| formula | theory | remark | work of separation [J/m2] |
|---|---|---|---|
| Xe(110) on top of La2SiO5(010) | ML-r2SCAN+rVV10 | this method failed a lab check | 0.20 |
| Ag2BaGeS4(001) on top of Ge(111) | ML-r2SCAN+rVV10 | this method failed a lab check | 1.05 |
| P63mc Ru7B3(10-10) on P42/mnm MoO2(001) | ML-r2SCAN+rVV10 | this method failed a lab check | 3.01 |
| Mo2N(001) on top of ZnP2(001) | ML-r2SCAN+rVV10 | this method failed a lab check | 1.77 |
| R-3m RbTbS2(10-14) on Fd-3m Ge(111) | ML-r2SCAN+rVV10 | this method failed a lab check | 0.83 |
| PbClF(001) on top of Bi2GeO5(110), fit 2 | ML-r2SCAN+rVV10 | this method failed a lab check | 0.33 |
| R-3c Ni3C(01-12) on Pnna GeAsSe(001) | ML-r2SCAN+rVV10 | this method failed a lab check | 2.04 |
| Pnma Ca2SiO4(010) on F-43m TiNiSn(100), fit 3 | ML-r2SCAN+rVV10 | this method failed a lab check | 1.42 |
| I4/mmm SnF4(001) on F-43m ScNiSb(110) | ML-r2SCAN+rVV10 | this method failed a lab check | 1.58 |
| ScPd3(100) on top of CuScS2(11-20) | ML-r2SCAN+rVV10 | this method failed a lab check | 1.96 |
| Ho(10-10) on top of Sb(0001) | ML-r2SCAN+rVV10 | this method failed a lab check | 2.12 |
| AgGaSe2(110) on top of MnPS3(001) | ML-r2SCAN+rVV10 | this method failed a lab check | 0.21 |